Surrogate-model predictions

compound	method	remark	W_sep [J m-2]
trigonal BeF2(01-11) on top of cubic Li2Te(110)	ML-estimated r2SCAN+rVV10	-	0.97
P-31c Ti6O(0001) on Fm-3m CeO2(111)	ML-estimated r2SCAN+rVV10	this method failed a lab check: work of separation	3.87
Cmmm Nb5B6(010) on Fm-3m Rb2SnCl6(100)	ML-estimated r2SCAN+rVV10	this method failed a lab check: work of separation	0.51
C15 NdMg2(100) on top of orthorhombic PtSi(100)	ML-estimated r2SCAN+rVV10	-	3.14